# Output of a DFT surrogate for materials that may not exist

crystal, method, remark, work of separation [J/m²]
Rh(111)/InTaO4(010), ML-r2SCAN+rVV10, this method failed a lab check, 1.62